Output of a DFT surrogate for possibly hypothetical materials (not first-principles results)

## TaAlO4 (I41/amd)
ML-r2SCAN meta-GGA results
remark: without LO-TO splitting
highest zone-center phonon: 907 cm-1

## orthorhombic Ta$_{2}$O$_{5}$ (Pmmn, orthorhombic)
ML-r²SCAN+rVV10 results
remark: without LO-TO splitting
highest zone-center phonon: 927 cm-1

## Li2Ca3V2O9 (C2/m)
ML-r2SCAN meta-GGA results
remark: without LO-TO splitting
highest zone-center phonon: 923 cm-1

## Sr2BiAl3O8 (P2_1)
ML-r²SCAN+U results
remark: without LO-TO splitting
highest zone-center phonon: 885 cm-1

## tetragonal MgPNS$_{2}$ (P4/mmm, tetragonal)
ML-r²SCAN+rVV10 results
remark: without LO-TO splitting
highest zone-center phonon: 1075 cm-1

## trigonal Cu$_{3}$SbSO$_{3}$ (P3m1, trigonal)
ML-r2SCAN meta-GGA results
remark: without LO-TO splitting
highest zone-center phonon: 634 cm-1

## rhombohedral KNiV$_{3}$O$_{9}$ (R3, rhombohedral)
ML-r²SCAN+U results
remark: without LO-TO splitting
highest zone-center phonon: 994 cm-1

## AlMn2N6YZr2 (P-1)
ML-r2SCAN meta-GGA results
remark: without LO-TO splitting
highest zone-center phonon: 691 cm-1

## hexagonal K$_{3}$MoO(SH)S$_{3}$ (P6$_{3}$mc, hexagonal)
ML-r²SCAN+rVV10 results
remark: without LO-TO splitting
highest zone-center phonon: 2940 cm-1

## ScCrF5 (C2/m)
ML-PBEsol+U results
remark: without LO-TO splitting
highest zone-center phonon: 609 cm-1

## tetragonal In$_{4}$SnSe$_{4}$ (I$\bar{4}$, tetragonal)
ML-HSEsol results
remark: without LO-TO splitting
highest zone-center phonon: 213 cm-1

## triclinic TlDy$_{15}$O$_{23}$(O$_{2}$) (P1, triclinic)
ML-r2SCAN meta-GGA results
remark: without LO-TO splitting
highest zone-center phonon: 638 cm-1

## tetragonal BaSrCuSO$_{6}$ (I4/mmm, tetragonal)
ML-r²SCAN+U results
remark: without LO-TO splitting
highest zone-center phonon: 937 cm-1

## Rb3NiO2 (P42/mnm)
ML-r²SCAN+rVV10 results
remark: without LO-TO splitting
highest zone-center phonon: 689 cm-1

## Sr3SiC6 (P21/c)
ML-r2SCAN meta-GGA results
remark: without LO-TO splitting
highest zone-center phonon: 1774 cm-1

## monoclinic ZnFeVO$_{4}$ (C2, monoclinic)
ML-r2SCAN meta-GGA results
remark: without LO-TO splitting
highest zone-center phonon: 660 cm-1

## Sr2CuRuO6 (R3)
ML-r2SCAN meta-GGA results
remark: without LO-TO splitting
highest zone-center phonon: 674 cm-1

## tetragonal Sr$_{2}$Ca$_{2}$As$_{2}$O (I4/mmm, tetragonal)
ML-r2SCAN meta-GGA results
remark: without LO-TO splitting
highest zone-center phonon: 373 cm-1

## orthorhombic Ba$_{2}$MgAsP (Cmc2$_{1}$, orthorhombic)
ML-r²SCAN+rVV10 results
remark: without LO-TO splitting
highest zone-center phonon: 287 cm-1

## triclinic NaLi$_{2}$TaO$_{4}$ (P$\bar{1}$, triclinic)
ML-r2SCAN meta-GGA results
remark: without LO-TO splitting
highest zone-center phonon: 799 cm-1

## rhombohedral Li$_{4}$Si$_{3}$S$_{8}$ (R$\bar{3}$m, rhombohedral)
ML-r2SCAN meta-GGA results
remark: without LO-TO splitting
highest zone-center phonon: 571 cm-1

## triclinic CaY$_{6}$P$_{4}$S$_{5}$O$_{15}$ (P$\bar{1}$, triclinic)
ML-r2SCAN meta-GGA results
remark: without LO-TO splitting
highest zone-center phonon: 1093 cm-1

## monoclinic NaSr$_{2}$BiTi$_{4}$O$_{12}$ (Pm, monoclinic)
ML-r²SCANh results
remark: without LO-TO splitting
highest zone-center phonon: 851 cm-1

## K22CaCu8O16 (C2)
ML-r²SCAN+U results
remark: without LO-TO splitting
highest zone-center phonon: 685 cm-1